Approximate values from a learned model.

| compound | space group | theory | enthalpy of formation [eV atom⁻¹] |
|---|---|---|---|
| KTlSc3Te6 | C2 | ML-r2SCAN meta-GGA | -1.2 |
| Cs6Rb7Be2V3O16 | C2/c | ML-r2SCAN meta-GGA | -2.2 |
| Cs2CdSi | P-1 | ML-r2SCAN meta-GGA | -0.1 |
| Zr4RuBi2 | I4/mcm | ML-r2SCAN meta-GGA | -0.5 |